# Machine-learning estimates for possibly hypothetical materials

Q: What does ML-DFT-r2SCAN give for a dilute Sc impurity in β-W?
A: The E_sol relative to the pure solute element is 0.52 eV.

Q: What does ML-DFT-r2SCAN give for the (102) surface of Sc2OsPb (space group P4/mmm)?
A: The WF is 3.95 eV.